Estimates, from a fitted model

Correction: the ML-estimated Debye temperature Θ_D of LaRh3C2 is 414 K.

Correction: the ML-estimated Debye temperature Θ_D of Ge4La3Pt3 is 248 K.

Correction: the ML-estimated Debye temperature Θ_D of Sr3Ta2CoO9 is 464 K.

Correction: the ML-estimated Debye temperature Θ_D of CsCu10GaSn4Te16 is 177 K.

Correction: the ML-estimated Debye temperature Θ_D of the Mn-Pt compound Mn5Pt3 is 318 K.

Correction: the ML-estimated Debye temperature Θ_D of orthorhombic Y-Ag compound Y3Ag (Pnma, No. 62) is 180 K.

Correction: the ML-estimated Debye temperature Θ_D of strontium niobium oxide (Sr2Nb15O32) is 555 K.

Correction: the ML-estimated Debye temperature Θ_D of NOPtRu is 397 K.

Correction: the ML-estimated Debye temperature Θ_D of the Ta-Mo-Y compound Ta0.19Mo0.81Y2 is 202 K.

Correction: the ML-estimated Debye temperature Θ_D of NdCa2OsO6 is 395 K.

Correction: the ML-estimated Debye temperature Θ_D of La3Fe3SnP3S5 is 331 K.

Correction: the ML-estimated Debye temperature Θ_D of CuGa3Si is 338 K.